Estimates, from a fitted model

# ML-estimated Debye θ [kelvins]; ML-estimated melting temperature T_m [K]; ML-estimated shear modulus [gigapascals]; ML-estimated volume per atom V₀ [Å³/atom]
Ge7W3 (Cmcm) | 450, 1700, 134, 15.4
Ti3Rh | 250, 1631, 20.1, 15.7
CsNb4Br10.45Cl0.55 | 160, 995, 12.0, 28
Ni0.045Co0.005ZrTe3 | 180, 1403, 19.7, 29
LuIrC2 | 330, 2099, 95, 12.5
VCoSiRh | 380, 1720, 76, 12.4
Tb0.9Dy0.1InRh | 230, 1553, 35.7, 21
Tb5Ni2H9 (I4/mcm) | 350, 1297, 48.6, 12.3
Rb2ZnSi2As4 | 210, 1111, 15.4, 27
CaLiBi | 230, 1317, 26.9, 26
LaFeV0.1As0.9O0.85 | 310, 1759, 45.1, 17.7
Zr2ScBiPd2 | 290, 1717, 52, 21
YPd2Ge | 230, 1532, 28.5, 17.8
CuSbSe1.88S0.12 | 210, 790, 21.6, 23
BaPtMg2 | 200, 1184, 19.3, 26
TiMoSi | 520, 2415, 114, 14.9